Estimates only: a machine-learned model predicted what each named method would give, and no value below is a calculation or measurement. Some random noise has been added.

We consider interstitial Au next to Sn replacing Zn (Au<sub>i</sub>–Sn<sub>Zn</sub>) in zinc-blende ZnSe (F-43m), for which the ML-HSE06 hybrid DFT E<sub>bind</sub> (> 0 is attractive) for neutral defects is about 2.1 eV.
For the complex binding energy (neutral defects, isolated defects minus complex) of P on Ga's site next to Ti on Ga's site in CuAu-I ordered InGaAs2 (P-4m2, an ordered alloy), ML-HSE06 hybrid DFT yields 0.69 eV.
The value we adopt for the ML-HSE06 hybrid DFT neutral-pair binding energy of the Hf_W substitutional defect and Ta occupying one W site side by side in 1L-WSe$_2$ is about 0.8 eV.
The ML-HSE06 hybrid DFT data give the binding energy (positive if they attract) (between neutral defects) for interstitial Pt next to interstitial Zr in anatase TiO2 (I41/amd) as about 0.3 eV.
ML-HSE06 hybrid DFT puts the pairing energy (positive means attraction) for neutral defects for Mo at an interstitial site complexed with Na at an interstitial site in zinc blende cadmium telluride at 0.59 eV.
Our ML-HSE06 hybrid DFT estimate of the pairing energy (neutral defects, energy cost of separating the pair) for the H-vacancy pair (H_{i}–V_{O}) in orthorhombic Si2N2O (Cmc21) is about 3.2 eV.
The short answer is that the ML-HSE06 hybrid DFT binding energy (isolated defects minus complex) for neutral defects for Be on Ge's site next to interstitial Nb in alpha-quartz GeO2 (P3121) is 7.79 eV.
Checked the ML-HSE06 hybrid DFT association energy for neutral defects (energy cost of separating the pair) for a vacancy of O next to Sb on O's site in cubic Sc2O3 (Ia-3) and got about 3.3 eV.
With ML-HSE06 hybrid DFT, the binding energy (positive if they attract) (between neutral defects) for Cr at an interstitial site complexed with P on the N site in GaN is about 1.4 eV.
ML-HSE06 hybrid DFT puts the binding energy (positive if they attract) (between neutral defects) for a Na–Pd defect pair (Na_i–Pd_i) in bixbyite indium oxide at about 1.18 eV.
As for C on O's site next to Sn on Si's site in HfSiO4 (I41/amd), the binding energy (positive if they attract) (between neutral defects) with ML-HSE06 hybrid DFT comes out at 0.68 eV.
